Task: estimate the ML-r2SCAN+rVV10 shifted to the HSE06 gap result for C11H9ClMg2O2 (P-1).
Answer: refractive index at 589 nm 1.81

Task: estimate the ML-r2SCAN result for Ge2SiY3 (Cmcm, #63).
Answer: E 138 GPa